amorphous Nb69Ti19Bi12 oxide | ML-DFT (r2SCAN) (remark: a learned potential made the glass) | static dielectric constant 26.5
FeCoAl12 in P4/nmm | ML-DFT (r2SCAN) | plasma energy 3.47 eV
CoB3Li8 in Pm-3m | ML-r2SCAN, quasi-harmonic to first order | direction-averaged linear expansion coefficient αL(300 K) computed with the r2SCAN functional 27.5 10⁻⁶/K
grossular (Ca3Al2Si3O12), magnesium-on-aluminum substitution (Mg_Al) | ML-hybrid DFT (HSE06) (remark: further charges may be stable) | charge-state transition level (1-/0) referenced to the VBM 0.71 eV
ZnAgPO4 in Cmcm | ML-DFT (r2SCAN) (remark: without LO-TO splitting) | highest Γ-point phonon frequency 1067 cm⁻¹
amorphous SiO2/HfO2 with an oxide layer of 75% Ce and 25% Li | ML-DFT (r2SCAN) (remark: a learned potential made the glass; this method failed a lab check; the HfO2 is largely crystalline) | threshold voltage shift -0.605 V
Ba in P63/mmc, dilute Pt dopant | ML-r2SCAN+rVV10 | enthalpy of dissolution of the solute from its elemental form -1.08 eV
SrNbVO6 in P4/mmm, Ti on V's site, in the growth that favours it most | ML-r2SCAN with HSE06 band edges (remark: further charges may be stable) | defect formation energy E^f for a mid-gap Fermi level 0.77 eV
Sc2Ru2Ge in C2/c | ML-hybrid DFT (HSE06) | estimated electronic band gap 0.00 eV
Li2Zn2Cu3SbO7 in P4/mmm | ML-DFT (r2SCAN) | formation energy -1.34 eV per atom
glassy silicon zirconium oxynitride (Si0.73Zr0.27O1.607N0.262) | ML-r2SCAN+rVV10 (remark: a learned potential made the glass) | Young's modulus E 90 GPa
Pb0.5Sr0.5SnO3/Pb0.5Ca0.5HfO3 interface, coherently strained to (001)-oriented K0.5Ag0.5TaO3 | an ML model of a dielectric-dependent hybrid with spin–orbit coupling (remark: this method failed a lab check) | band offset VBM(Sr0.5Pb0.5SnO3) − VBM(Ca0.5Pb0.5HfO3) -0.59 eV
AuAlBi in C2/m | ML-r2SCAN+rVV10 | plasma energy 5.60 eV
film of Pt (100) on Au (100) | ML-r2SCAN+rVV10 (remark: this method failed a lab check) | W_sep 3.47 J m-2
FrLa(BH4)4 in I41/a | ML-hybrid DFT (HSE06) | estimated electronic band gap 7.22 eV
Nb2CS2/1L-GeS junction | ML-r2SCAN+rVV10 with HSE06 band edges (remark: this method failed a lab check) | Schottky barrier Φn 2.15 eV
amorphous Fe32Ni37Nb24Al7 | ML-DFT (r2SCAN) (remark: a learned potential made the glass) | energy of formation ΔEf -0.03 eV per atom
Ca2Mg2GeSi in P4mm, boron-on-germanium substitution (B_Ge) | ML-r2SCAN with HSE06 band edges (remark: further charges may be stable) | charge-state transition level (1-/0) referenced to the VBM 0.01 eV
Sr3Li3LuAl2SnO10 in P1 | ML-r2SCAN+U | average electron effective mass 1.13 mₑ
PbTh3O7 in P21/m, vacancy on the oxygen sublattice (V_O), in the growth that favours it most | ML-r2SCAN with HSE06 band edges (remark: further charges may be stable) | defect formation energy E^f for a mid-gap Fermi level 0.96 eV
BaGeSi3O9 in P-6c2 | ML-DFT (r2SCAN) | static relative permittivity 7.8
glassy S0.38Ge0.31Se0.31 | ML-r2SCAN+rVV10 (remark: a learned potential made the glass) | energy of formation ΔEf -0.23 eV per atom
MnRhAuO3F10 in P4/n, (001)-oriented surface | ML-r2SCAN+rVV10 | γ_surf 0.23 J m-2
glassy Te0.62Si0.28Zr0.1 | ML-r2SCAN+rVV10 (remark: a learned potential made the glass) | energy of formation ΔEf -0.11 eV per atom
CaIn2O4 in Pnma, (001)-oriented surface | ML-DFT (r2SCAN) | IP 5.97 eV
CaMg2Fe2SiO8 in R-3 | ML-r2SCAN+U | modulus of rigidity 58 GPa
Ba4Ni5V6O24 in I4122 | ML-hybrid DFT (HSE06) | formation energy -2.44 eV per atom
MgPo in F-43m, arsenic-on-polonium substitution (As_Po) | an ML model of the study of a defect (r2SCAN, against HSE06's band edges) (remark: further charges may be stable) | E_form (mid-gap Fermi level, growth conditions favoring the defect) 0.62 eV
MgNiGe in P4/nmm, neutral Mg vacancy, Mg-rich | ML-DFT (r2SCAN) | formation enthalpy 1.74 eV
Gd3GaO6 in R-3, silicon-on-gallium substitution (Si_Ga) | ML-DD-RSH-CAM (remark: further charges may be stable) | charge-state transition level (0/1+) referenced to the VBM 6.19 eV
K3GdBr6 in C2/c, (100)-oriented surface | ML-r2SCAN+rVV10 | IP 6.40 eV
film of PrScO3 (100) on BaSnO3 (100) | ML-r2SCAN+rVV10 (remark: this method failed a lab check) | W_sep 2.06 J m-2